| compound | functional | remark | hole barrier height [eV] |
|---|---|---|---|
| Sn(110) [I41/amd] on top of BeAl2O4(100) [Pnma] | ML-r²SCAN+rVV10 with HSE06 band edges | this method failed a lab check | 3.55 |
| P4/nmm ZrSiSe(001) on Cmce Bi2TeO6(110) | ML-r²SCAN+rVV10 with HSE06 band edges | this method failed a lab check | 2.63 |
| I41md NbAs(001) on I4/mmm Sr2ZnN2(110) | ML-r²SCAN+rVV10 with HSE06 band edges | this method failed a lab check | 1.60 |
| TiAlN2(001) [P4/mmm] [rock salt (100)] on top of RbI(100) [Fm-3m] | ML-r²SCAN+rVV10 with HSE06 band edges | this method failed a lab check | 4.45 |
| IrO2(100) [P42/mnm] on top of GaF3(01-12) [R-3c] | ML-r²SCAN+rVV10 with HSE06 band edges | this method failed a lab check | 5.38 |
| Im-3m Fe(110) on P21/c Ca3WO6(010), fit 3 | ML-r²SCAN+rVV10 with HSE06 band edges | this method failed a lab check | 4.06 |
| Pm-3m HoMg(110) on P63/mmc BaAgP(11-20), fit 2 | ML-r²SCAN+rVV10 with HSE06 band edges | this method failed a lab check; 4f levels left out | 0.52 |
| Pt(100) [Fm-3m] on top of InSe(0001) [R3m] | ML-r²SCAN+rVV10 with HSE06 band edges | this method failed a lab check | 0.84 |